Surrogate-model predictions

| crystal | functional | remark | interfacial work of separation [J m⁻²] |
|---|---|---|---|
| tetragonal FePt(001) on top of tetragonal PdHg(111) | ML-predicted r2SCAN+rVV10 | - | 3.5 |
| orthorhombic BaZnF4(010) on top of monoclinic ZrS3(001) | ML-predicted r2SCAN+rVV10 | - | 0.2 |
| cubic Laves phase LuIr2(111) on top of cubic InSb(110) | ML-predicted r2SCAN+rVV10 | this method failed a lab check: work of separation | 2.1 |
| trigonal Ta2C(01-11) on top of cubic ZrIr3(100) | ML-predicted r2SCAN+rVV10 | - | 5.9 |
| L12 VRh3(100) on top of hexagonal NbB2(0001) | ML-predicted r2SCAN+rVV10 | - | 6 |
| P63/mmc Mg(10-10) on Fd-3m TiW(111) [bcc (111)] | ML-predicted r2SCAN+rVV10 | - | 2.7 |
| hexagonal CuAlO2(10-10) on top of cubic ZrOS(100) | ML-predicted r2SCAN+rVV10 | - | 1.4 |
| D03 LaMg3(100) on top of cubic BaSe(100) | ML-predicted r2SCAN+rVV10 | this method failed a lab check: work of separation | 0.6 |
| cubic GeTe(111) on top of trigonal SrMg2As2(0001) | ML-predicted r2SCAN+rVV10 | - | 0.8 |
| hexagonal PtSn(10-11) on top of TaN(10-10) (P-6m2) | ML-predicted r2SCAN+rVV10 | - | 1.4 |
| tetragonal NbAs(001) on top of tetragonal Pt2Si(101) | ML-predicted r2SCAN+rVV10 | - | 4.1 |
| rhombohedral CaPdF6(01-12) on top of HfO2(011) (Pbca) | ML-predicted r2SCAN+rVV10 | - | 1 |